Values estimated by a neural network for materials that may not exist (not simulated directly).

* Ta2O5 (111)–Li (110) interface: ML-r2SCAN+rVV10 with HSE06 band edges electron barrier 0.40 eV
* cubic copper tantalum selenide (P-43m), F_Se: an ML model of the study of a defect (r2SCAN, against HSE06's band edges) (remark: further charges may be stable) defect's formation energy in mid-gap, under the growth that favours it 2.19 eV
* Ca-terminated CaSnO3 (010)–Au (111) interface: ML-r2SCAN+rVV10 (remark: this method failed a lab check) work of separation 0.81 J/m²
* rock-salt TmN (100) grown on orthorhombic SrCaSi (100), fit 2: ML-r2SCAN+rVV10 (remark: this method failed a lab check) work of separation 0.72 J/m²
* a-La0.7Ga0.3O1.5/4H-SiC interface: ML-r2SCAN with hybrid band edges (remark: a learned potential made the glass; this method failed a lab check) electron barrier 0.18 eV
* MgSc2Ti3O10 (Cm): ML-r²SCAN electronic permittivity 4.74
* amorphous Hf83Y17 oxynitride with 22% N: ML-r²SCAN (remark: a learned potential made the glass) static dielectric constant 21.6
* triclinic rubidium barium yttrium selenide RbBaYSe3 (P1), (012) face, from the bulk band edges: ML-r2SCAN+rVV10 ionization energy 4.59 eV
* monoclinic mercury cadmium sulfide HgCd2S3 (Cc), In_Cd: ML-DD-RSH-CAM (remark: further charges may be stable) transition level above valence band (+1/0) 1.96 eV
* tetragonal Ag2ZnSiTe4 (I-4), substitutional vanadium impurity at the Si site: ML-HSE06 (remark: further charges may be stable) transition level above valence band (+1/0) 0.01 eV
* hexagonal zirconium tungsten oxide ZrW3O11 (P63cm): ML-HSE06 electronic permittivity 3.45
* Pm-3m ScF3(110) on P42/nmc HfO2(100), fit 2: ML-r2SCAN+rVV10 with HSE06 band edges valence offset (film less substrate) -2.69 eV